Output of a DFT surrogate for possibly hypothetical materials

crystal  space group  theory  m_e* [m_0]
Tl₂OSe₂  Cmc2₁  ML-r²SCAN  0.245
Ca₂MgMoP₃N  I-42m  ML-r²SCAN  0.60